The ML-estimated thermal conductivity λ of Ho5(SiAs)2 is close to 3.35 W/(m K).
Parameter used for CuNi0.35Sn1.65S4 — ML-estimated coefficient of thermal conductivity: 1.06 W/(m K)